{"compound": "film of hexagonal Zr (0001) on orthorhombic W2C (010)", "method": "ML-r2SCAN+rVV10", "remark": "this method failed a lab check", "ideal work of separation (W_sep) [J/m2]": 5.29}
{"compound": "MgInMoF6", "space_group": "Imma", "method": "ML-r2SCAN+U", "elastic shear modulus [GPa]": 20.2}
{"compound": "Au", "space_group": "Fm-3m", "system": "dilute Rh solute", "method": "ML-r2SCAN", "heat of solution ΔH_sol from the pure element [eV]": 0.53}
{"compound": "Mn2Bi", "space_group": "Cmcm", "method": "ML-r2SCAN", "formation enthalpy [eV/atom]": 0.05}
{"compound": "In0.8125Ga0.1875As0.9375P0.0625–In0.375Ga0.625Sb heterointerface, coherently strained to (001)-oriented GaAs", "method": "ML-HSE06 with spin–orbit coupling", "remark": "this method failed a lab check", "ΔEv (In0.8125Ga0.1875As0.9375P0.0625 relative to In0.375Ga0.625Sb) [eV]": -1.01}
{"compound": "Pt11Ge6", "space_group": "Amm2", "system": "neutral Pt vacancy, Pt-rich", "method": "ML-PBEsol", "ΔEf [eV]": 0.19}
{"compound": "Sr4FeNbO8", "space_group": "Cmmm", "method": "ML-r2SCAN+U", "bulk modulus B0 [GPa]": 127}
{"compound": "cubic SrF2 (111) deposited on orthorhombic InGaN2 (010) [wurtzite (10-10)]", "method": "ML-r2SCAN+rVV10 with HSE06 band edges", "ΔEv (SrF2 relative to InGaN2) [eV]": -4.51}